Surrogate-model predictions

According to ML-estimated r2SCAN+rVV10, tetragonal SrWO4 (101) with a monoclinic HfO2 (10-1) overlayer has a work per unit area to separate the interface into two free surfaces of 0.97 J/m2.